{"formula": "Ti (titanium)", "sg": "Pm3̄n", "case": "Cl as a dilute alloying solute", "xc": "ML-r2SCAN", "solution enthalpy referenced to the pure solute element [eV]": -0.7}
{"formula": "Mn₂TiO₄ (manganese orthotitanate)", "sg": "Imma", "case": "neutral Ti vacancy, Ti-rich limit", "xc": "ML-r²SCAN+rVV10", "formation energy [eV]": 7.9}
{"formula": "InMo₃O₆(2 0 1)", "sg": "P2₁/m", "xc": "ML-r2SCAN", "electron work function [eV]": 4.4}
{"formula": "CdZn3Te4", "sg": "P-43m", "case": "Zn migration by the vacancy mechanism, charge: 2, path: the easiest", "xc": "ML-r²SCAN+rVV10 on a learned potential's paths", "migration energy [eV]": 1.3}
{"formula": "a-Bi₀.₆P₀.₄O₁.₁₆N₀.₅/4H-SiC interface", "xc": "ML-r²SCAN with hybrid band edges", "remark": "a learned potential made the glass; this method failed a lab check", "electron barrier from 4H-SiC into Bi₀.₆P₀.₄O₁.₁₆N₀.₅ [eV]": 0.2}
{"formula": "Sb₃Te₂AsSe₂Br₄", "sg": "P1", "xc": "ML-r²SCAN+rVV10", "E_form [eV/atom]": -0.4}
{"formula": "ordered TiNiMo₀.₂₅W₀.₇₅O₆", "sg": "Cc", "xc": "ML-HSE06", "predicted band gap [eV]": 3.3}
{"formula": "melt-quenched amorphous Mg₀.₅B₀.₅", "xc": "ML-r2SCAN", "remark": "a learned potential made the glass", "density (d) [g/cm3]": 2.6}